Estimates from a network trained on simulations for known or invented materials (not calculations).

Nd₂OSe₂ in Cc by ML-HSE06 (remark: 4f levels left out) → predicted band gap 2.8 eV
BaCdSe₂ in Pmc2₁, Ba_Cd center by ML-r2SCAN+rVV10 with HSE06 band edges (remark: further charges may be stable) → (+/0) defect level above the top of the valence band 0.2 eV
Ba₂MgF₆ in P-3m1, temp. 300 K by ML-r²SCAN → kL (no isotope scattering) 2.1 W/(m K)
Ca₁₂Cr₂CuBi₃ in P-62m by ML-r²SCAN → shear modulus of elasticity 19 GPa
Fm-3m CaO(100) on R-3c TeO3(01-12) by ML-r2SCAN+rVV10 (remark: this method failed a lab check) → work of separation W_sep 1.0 J/m²
CaMnRuO₆ in P-43m by ML-HSE06 → predicted band gap 1.1 eV
Lu3NbO7 in P-1 by ML-HSE06 → optical dielectric constant 4.3
Ca₀.₅Sr₀.₅HfO₃/SrTi₀.₅Sn₀.₅O₃ heterojunction grown on KNbO₃(001) by an ML model of a dielectric-dependent hybrid+SOC (remark: this method failed a lab check) → conduction-band offset (SrSn₀.₅Ti₀.₅O₃ minus Sr₀.₅Ca₀.₅HfO₃) -1.1 eV
Ca₂CuAlO₄ in P4/mmm, (111) face, from the bulk band edges by ML-HSE06 → E_vac − E_VBM 4.6 eV
crystalline Mo3ZrC4 on amorphous Al2O3 with 7 O/nm² between them by ML-r²SCAN (remark: a learned potential made the glass; this method failed a lab check) → effective work function (EWF) 4.7 eV
Li₄HgTeS₆ in C2 by ML-r²SCAN → predicted band gap 1.3 eV
Ba₂TiTa₂MoO₁₂ in P3 by ML-HSE06 → εs 18
VW₁₄Mo in Cmmm by ML-r²SCAN → heat of formation 0.0 eV/atom
scandium diboride on top of 3C-SiC (110) by ML-r²SCAN → interfacial energy γ 2.5 J/m²
rhombohedral antimony (0001)/cubic chromium nitride (100) by ML-r2SCAN+rVV10 with HSE06 band edges (remark: this method failed a lab check) → electron injection barrier 0.7 eV
Pd₃Cu₅Au₃ in Cm, (11-1) face by ML-r²SCAN → surface energy 1.4 J/m²